1. amorphous Ta29.3P1.5O53.3N15.9: ML-r²SCAN (remark: a learned potential made the glass) static relative permittivity εr 21.1
2. HfTeSe(11-20) (P3m1): ML-RPBE DFT-RPBE HCOO adsorption energy -1.42 eV